Rough figures, taken from calculations and perturbed at random

* monoclinic HfO2 in P21/c, one Ba atom in place of a host Hf atom as a nearest neighbour of La occupying one Hf site: approximate HSE06 binding energy (positive if they attract) (Fermi level at mid-gap) 0.11 eV
* GaP, +1 state of In interstitial, zinc-blende: approximate r2SCAN migration barrier (in all three dimensions) 1.33 eV
* AlN, -3 state of Y(Al) diffusing via V(Al), wurtzite: approximate r2SCAN energy barrier for diffusion (excluding formation) (within the (0 0 1) plane) 3.3 eV
* SiC, interstitially diffusing N with charge 0, 4H, unpaired electrons: 1: approximate r2SCAN diffusion barrier (within the (0 0 1) plane) 2.49 eV
* Hf0.5Zr0.5O2 in hafnia's polar orthorhombic form, with Hf and Zr in alternate (001) planes, 1NN complex of a single Ta atom replacing Hf with one H atom in an interstitial position: approximate HSE06 (remark: some electrons of Ta_Hf–H_i(-5) may be the host's own; Ta_Hf–H_i(-5) may not be converged; some electrons of Ta_Hf–H_i(-6) may be the host's own; Ta_Hf–H_i(-6) may not be converged; the host may rearrange around Ta_Hf–H_i(-6)) transition level above valence band (-5/-6) 5.41 eV
* α-Al2O3, C_O-Cu_i complex: approximate HSE06 (remark: C_O–Cu_i(+4) may not be converged; a level of C_O–Cu_i may be missing) binding energy of the +4 complex 0.35 eV
* anatase TiO2, H_i defect with a single Nb atom replacing Ti as its nearest neighbour: approximate HSE06 binding energy for E_F pinned at the conduction band's bottom 0.16 eV
* hexagonal La2O3 in P-3m1, Si on the La sublattice next to a single O vacancy: approximate HSE06 transition level for -1/-2 relative to the VBM 4.49 eV
* bixbyite Y2O3, H at an interstitial site paired with F at a site normally held by O at nearest-neighbour distance: approximate HSE06 binding energy at E_F = the conduction band's bottom -0.02 eV
* h-BN, Mg on B's site: approximate HSE06 distance of the 0/-1 level below the conduction band 3.64 eV
* β-Si3N4, nearest-neighbor pair of C on the Si site and C replacing a N atom: approximate HSE06 transition level below conduction band (-1/-3) 0.79 eV
* bixbyite In2O3, first-neighbour pair formed by interstitial F and substitutional C on the O site: approximate HSE06 (remark: C_O–F_i(+3) can rearrange into a lower defect; C_O–F_i(+3) may not be converged; C_O–F_i(+2) can rearrange into a lower defect) transition level above valence band (+3/+2) 1.88 eV